Estimated by a model fitted to DFT

{"formula": "α-aluminium oxide", "case": "(Ge_Al–Sb_Al) defect complex", "xc": "ML-estimated HSE06", "binding energy (positive if they attract) (between neutral defects) [eV]": 0.46}
{"formula": "beta-gallia", "sg": "C2/m, monoclinic", "case": "(Al_Ga–Be_i) defect complex", "xc": "surrogate HSE06", "remark": "shallow levels aren't counted", "transition level above valence band (+2/0) [eV]": 4.08}